Estimated by a model fitted to DFT

## Hf0.5Zr0.5O2 in hafnia's polar orthorhombic form, with Hf and Zr in alternate (001) planes, aluminum in place of one hafnium atom next to a V_O vacancy
ML-HSE06 results
binding energy of the -3 complex: -0.21 eV

## β-Ga2O3 in C2/m, Cu interstitial with one Ni atom in an interstitial position as its nearest neighbour
estimated HSE06 results
binding energy (positive if they attract) (between neutral defects): 0.39 eV

## InGaZnO4 in P2/m, P_O-P_Zn pair, an ordered alloy
ML-HSE06 results
Fermi-level-dependent binding energy at the conduction band's bottom: 1.27 eV

## α-Al2O3 in R-3c, Lu on the Al sublattice directly beside substitutional Li on the Al site
ML-estimated HSE06 results
binding energy (positive if they attract) (Li_Al(-1) + Lu_Al(0) → Li_Al–Lu_Al(-1)): 0.49 eV